amorphous Mg68B32 was studied in ML-DFT (r2SCAN) (remark: a learned potential made the glass), where its density equals 2.09 g/cm³.

a-La0.52Al0.27Si0.12Ti0.09O1.6 was studied in ML-hybrid DFT (HSE06) (remark: a learned potential made the glass), where its estimated gap with tail states equals 5.07 eV.

Within ML-r²SCAN+rVV10, a-Sb0.31Te0.26Se0.25Ge0.18 (remark: a learned potential made the glass) is found to have a density of 5.46 g/cm³.

Mn_Cu in Cu2SiS3 [Cmc21] (under the most favorable growth conditions for the defect) was studied in ML-r²SCAN with HSE06 band edges (remark: further charges may be stable), where its formation energy with Fermi level in mid gap equals 0.89 eV.

Within ML-DFT (r2SCAN), RbCd4P3 [P-1] is found to have an estimated band gap of 0.56 eV.

SrFe2Si3O10 [P21/m] was studied in ML-DFT (r2SCAN), where its static dielectric constant equals 10.1.

P_Se in AgAl2PSe2 [I-4m2] was studied in ML-DD-RSH-CAM (remark: further charges may be stable), where its transition level above valence band (0/-1) equals 1.22 eV.

Fm-3m TaC(100) on I-43d Bi4Si3O12(110) was studied in ML-r²SCAN+rVV10 with HSE06 band edges (remark: this method failed a lab check), where its electron barrier equals 1.82 eV.

SnGeSe [C2/m] was studied in ML-DFT (r2SCAN), where its phonon-limited resistivity at 300 K equals 55 μΩ cm.

F_Te in IrSbTe [P213] was studied in ML-DD-RSH-CAM (remark: further charges may be stable), where its transition level above valence band (+1/0) equals 0.98 eV.

Within ML-DFT (r2SCAN), CsCo3Ni4H2 [P4mm] is found to have a shear modulus of 32.1 GPa.

KNa2POS3 [Cm] was studied in ML-DFT (r2SCAN), where its static dielectric constant equals 6.9.

Lu3Pd5 [Cmcm] was studied in ML-DFT (r2SCAN), where its estimated band gap equals 0.00 eV.

Pm-3m TbMg(100) on P4/nmm HfSiS(001) was studied in ML-r²SCAN+rVV10 (remark: this method failed a lab check), where its work of separation equals 2.01 J/m².

Within ML-r²SCAN+rVV10, C4H12N6O3 [P-1] is found to have a mean electron effective mass of 7.9 m_e.

an ErAs/AlGaN2(10-10) stack was studied in ML-DFT (r2SCAN), where its interface energy equals 1.52 J/m².